These calculated values have been blurred a little, so none is exact

approximate HSE06 predicts that F at an interstitial site as a nearest neighbour of S on the C sublattice in 4H-SiC has a +3/+1 level relative to the VBM of -0.15 eV.